TaAgXeF9 in Pmmn | ML-HSE06 | predicted band gap: 2.51 eV
C18H18ZnN8O16 in P-1 | ML-HSE06 | predicted band gap: 3.58 eV
ordered Sr1.5Ca1.5SnI2 in Fddd | ML-HSE06 | predicted band gap: 0.84 eV
Mo2MgCrO6 in P-1 | ML-HSE06 | predicted band gap: 1.95 eV
C7H14CdN2O11Rh2 in C2/m | ML-HSE06 | predicted band gap: 3.83 eV
Ca3Cd8Fe7Ge7Ru7 in I4mm | ML-HSE06 | predicted band gap: 0.00 eV
KAg2VO4 in I-42m | ML-HSE06 | predicted band gap: 2.66 eV
YCo3H2 in R-3m | ML-HSE06 | predicted band gap: 0.00 eV
PbSn3O8 in P-421m | ML-HSE06 | predicted band gap: 1.76 eV
CaOs3(BO3)4 in C2 | ML-HSE06 | predicted band gap: 0.92 eV
ordered Li0.5Rb1.5O in P-1 | ML-HSE06 | predicted band gap: 2.85 eV
Ta4BSe8 in R3m | ML-HSE06 | predicted band gap: 0.00 eV
Sc3NiIn5 in P-62m | ML-HSE06 | predicted band gap: 0.00 eV
Ca2RhH5 in I4mm | ML-HSE06 | predicted band gap: 0.99 eV
Sn2TaSe2 in P6_3/mmc | ML-HSE06 | predicted band gap: 0.00 eV
Cs2MnNb4O12 in P4/mmm | ML-HSE06 | predicted band gap: 2.40 eV
CaSm2Mn5CoO12 in P-3 | ML-HSE06 (remark: 4f levels left out) | predicted band gap: 1.28 eV
PH3Br in Cmc2_1 | ML-HSE06 | predicted band gap: 5.20 eV
GaNH2 in P-4m2 | ML-HSE06 | predicted band gap: 3.81 eV
CsLiO in Pnma | ML-DD-r²SCANH with spin-orbit coupling | predicted band gap: 5.15 eV
Ta2S5 in P63/mmc | ML-HSE06 | predicted band gap: 0.00 eV
LiMgCrF4 in P4/mcc | ML-HSE06 | predicted band gap: 2.60 eV
Be3Al2Ge6O18 in C2 | ML-HSE06 | predicted band gap: 5.51 eV
LiSr3BiO6 in C2/c | ML-HSE06 | predicted band gap: 3.63 eV